Estimated by a model fitted to DFT

{"formula": "monoclinic ZrO2", "case": "complex of Ba at a Zr site and Ca substituting for Zr", "xc": "ML-HSE06", "binding energy (positive if they attract) (Ba_Zr(+1) + Ca_Zr(0) → Ba_Zr–Ca_Zr(+1)) [eV]": 1.45}
{"formula": "zinc-blende AlAs", "case": "Ge_Al-K_Al pair", "xc": "ML-estimated HSE06", "energy gain upon Ge_Al(+1) + K_Al(0) → Ge_Al–K_Al(+1) [eV]": 0.3}